Machine-learning estimates, not calculations

We ran ML-estimated r2SCAN on Be_int in the +2 charge state in BN (zinc-blende) and found that its long-range migration barrier is 1.56 eV. We ran ML-estimated r2SCAN on cobalt migration by the interstitial mechanism in GaSb (F-43m) (zinc-blende, charge +2) and found that its long-range migration barrier is 0.48 eV.